Estimated by a model fitted to DFT

When a complex of a Br atom occupying an O site and a Te_O substitution in bixbyite Sc2O3 is calculated with surrogate HSE06, the binding energy of the +5 complex is -0.1 eV.
We ran estimated HSE06 on the P_Sb-V_Sb pair in zinc-blende GaSb (remark: shallow levels aren't counted) and found that its transition level for +1/-1 relative to the VBM is 0.37 eV.
We ran estimated HSE06 on the first-neighbour pair formed by substitutional S on the Si site and interstitial Na in diamond cubic Si (Fd-3m) (remark: shallow levels aren't counted) and found that its E(+1/0) − E_VBM is 1.04 eV.
We ran estimated HSE06 on Na at a site normally held by Ga in the first coordination shell of an interstitial F atom in zinc-blende GaAs and found that its equilibrium binding energy at the valence band's top is 0.97 eV.